Estimates for ideal, clean interfaces

ML-estimated r2SCAN+rVV10 gives Fm-3m SrF2(110) on Pn-3m Ag2O(110) a work per unit area to separate the interface into two free surfaces of 0.81 J/m2.
ML-estimated r2SCAN+rVV10 gives B$_{6}$P (10$\bar{1}$1) with a TiS$_{3}$ (001) overlayer a work per unit area to separate the interface into two free surfaces of 1.55 J/m2.
ML-estimated r2SCAN+rVV10 predicts that Ti$_{5}$Si$_{3}$ (0001) with a PtIn$_{2}$ (111) overlayer has a work per unit area to separate the interface into two free surfaces of 2.97 J/m2.
ML-estimated r2SCAN+rVV10 gives tetragonal MoO$_{2}$ (001) with a TiSi$_{2}$ (010) (Cmcm) overlayer a work per unit area to separate the interface into two free surfaces of 3.46 J/m2.
ML-estimated r2SCAN+rVV10 gives Pm-3m HfRu(100) on Pm-3m KMgF3(100) (remark: this method failed a lab check: work of separation) a work per unit area to separate the interface into two free surfaces of 0.92 J/m2.
ML-estimated r2SCAN+rVV10 gives Ta (110) with a Ta$_{5}$B$_{6}$ (010) overlayer a work per unit area to separate the interface into two free surfaces of 6.3 J/m2.
ML-estimated r2SCAN+rVV10 predicts that Im-3m W(110) on P-6m2 InSe(0001) (remark: this method failed a lab check: work of separation) has a work per unit area to separate the interface into two free surfaces of 1.53 J/m2.
ML-estimated r2SCAN+rVV10 predicts that AlTaO$_{4}$ (010) with a SnO$_{2}$ (110) overlayer has a work per unit area to separate the interface into two free surfaces of 1.11 J/m2.
ML-estimated r2SCAN+rVV10 predicts that the Zn (0001)–ThO$_{2}$ (111) (fluorite structure) interface (remark: this method failed a lab check: a work of adhesion's change between two substrates) has a reversible work per unit area to separate the interface into two free surfaces of 0.6 J/m2.
ML-estimated r2SCAN+rVV10 predicts that Ir$_{2}$P (100) with a CuAl (001) overlayer has a work per unit area to separate the interface into two free surfaces of 5.85 J/m2.
ML-estimated r2SCAN+rVV10 gives LaCuO$_{2}$ (11$\bar{2}$0) with a Mg (10$\bar{1}$1) overlayer (remark: this method failed a lab check: work of separation) a work per unit area to separate the interface into two free surfaces of 0.89 J/m2.
ML-estimated r2SCAN+rVV10 gives BaZnOS (110) with a Bi$_{2}$O$_{2}$Te (101) overlayer a work per unit area to separate the interface into two free surfaces of 0.97 J/m2.
ML-estimated r2SCAN+rVV10 predicts that Ba$_{2}$CaWO$_{6}$ (101) with a RbSmO$_{2}$ (0001) overlayer has a work per unit area to separate the interface into two free surfaces of 0.96 J/m2.
ML-estimated r2SCAN+rVV10 predicts that FeCo (110) with a Ti$_{3}$B$_{4}$ (001) overlayer has a work per unit area to separate the interface into two free surfaces of 4.09 J/m2.
ML-estimated r2SCAN+rVV10 predicts that GaS (0001) with a FeNi (101) overlayer (remark: this method failed a lab check: work of separation) has a work per unit area to separate the interface into two free surfaces of 0.72 J/m2.
ML-estimated r2SCAN+rVV10 predicts that Pt$_{3}$Ge (211) with a Hf (0001) overlayer has a work per unit area to separate the interface into two free surfaces of 5.21 J/m2.
ML-estimated r2SCAN+rVV10 predicts that ZrSi$_{2}$ (010) with a TaSb$_{2}$ (20$\bar{1}$) overlayer has a work per unit area to separate the interface into two free surfaces of 2.43 J/m2.
ML-estimated r2SCAN+rVV10 predicts that ZrSe$_{3}$ (001) with a Si$_{3}$Ge (110) [diamond structure (100)] overlayer has a work per unit area to separate the interface into two free surfaces of 0.39 J/m2.
ML-estimated r2SCAN+rVV10 gives BiOI (001) with a CaS (100) overlayer a work per unit area to separate the interface into two free surfaces of 0.35 J/m2.
ML-estimated r2SCAN+rVV10 gives Sr(001) on MoO2(−101) (tugarinovite structure) (remark: this method has passed no lab check, and failed one on pairs that react) a reversible work per unit area to separate the interface into two free surfaces of 2.18 J/m2.
ML-estimated r2SCAN+rVV10 gives ScTaO$_{4}$ (110) with a Ni$_{3}$Si (100) overlayer (remark: this method failed a lab check: work of separation) a work per unit area to separate the interface into two free surfaces of 1.47 J/m2.
ML-estimated r2SCAN+rVV10 predicts that RuAs$_{2}$ (010) with a ZrW$_{2}$ (110) overlayer (remark: this method failed a lab check: work of separation) has a work per unit area to separate the interface into two free surfaces of 3.87 J/m2.
ML-estimated r2SCAN+rVV10 gives P63/mcm Zr5Al3C(10-11) on R-3m RbYS2(10-14) (remark: this method failed a lab check: work of separation) a work per unit area to separate the interface into two free surfaces of 1.2 J/m2.
ML-estimated r2SCAN+rVV10 predicts that Te$_{2}$O$_{5}$ (100) with a W$_{2}$C (010) overlayer (remark: this method failed a lab check: work of separation) has a work per unit area to separate the interface into two free surfaces of 4.14 J/m2.